{"compound": "Be(0001) on ZrSiO4(101) (zircon structure)", "method": "ML-r2SCAN+rVV10 with HSE06 band edges", "barrier height ΦBn [eV]": 3.11}